These calculated values have been blurred a little, so none is exact

ZnTe (F-43m), vacancy of Te next to a vacancy of Zn by approximate hybrid DFT (HSE06) → trap depth Ec − Et (0/-2) 0.31 eV
2H-WSe2 (P63/mmc), Nb on W's site next to a vacancy of W by approximate hybrid DFT (HSE06) → trap depth Ec − Et (-1/-2) 0.42 eV
monoclinic zirconia, La_Zr–V_O center by approximate hybrid DFT (HSE06) → trap depth Ec − Et (0/-1) 0.57 eV
4H-silicon carbide (P63mc), O_C–N_i center by approximate hybrid DFT (HSE06) (remark: O_C–N_i(+1) can rearrange into a lower defect; O_C–N_i(0) can rearrange into a lower defect; O_C–N_i can rearrange into a lower defect) → trap depth Ec − Et (+1/0) 0.81 eV
gallium nitride, Ca_Ga–Li_Ga center by approximate hybrid DFT (HSE06) (remark: the host may rearrange around Ca_Ga–Li_Ga(0)) → trap depth Ec − Et (0/-2) 2.1 eV
hafnon (hafnium silicate), Si_Hf–Y_Hf center by approximate hybrid DFT (HSE06) → trap depth Ec − Et (-1/-2) 1.47 eV
ordered Hf0.5Zr0.5O2 (Pc), Y_Zr–V_O center, an ordered alloy by approximate hybrid DFT (HSE06) → trap depth Ec − Et (0/-1) 1.21 eV
germanium, N_Ge–Sn_Ge center by approximate hybrid DFT (HSE06) → trap depth Ec − Et (0/-1) 0.16 eV
monoclinic HfO2 (P21/c), S on O's site next to a vacancy of O by approximate hybrid DFT (HSE06) (remark: S_O–v_O(+8) is lower with its parts further apart; S_O–v_O(+8) has rearranged away from the named sites; S_O–v_O(+8) may not be converged; S_O–v_O(+6) is lower with its parts further apart; S_O–v_O(+6) has rearranged away from the named sites; S_O–v_O(+6) may not be converged; the host may rearrange around S_O–v_O(+6); the host may rearrange around S_O–v_O(+8); a level of S_O–v_O may be missing) → trap depth Ec − Et (+8/+6) 5.12 eV
hexagonal boron nitride, Be_B–C_N center by approximate hybrid DFT (HSE06) → trap depth Ec − Et (+1/0) 5.29 eV
rutile TiO2 (P42/mnm), vacancy of O next to interstitial H by approximate hybrid DFT (HSE06) (remark: sensitive to the host's soft mode; v_O–H_i(+3) may not be converged; the atom fills the vacancy) → trap depth Ec − Et (+3/+1) 0.7 eV
silicon, Au_Si–Sb_Si center by approximate hybrid DFT (HSE06) → trap depth Ec − Et (0/-1) 0.43 eV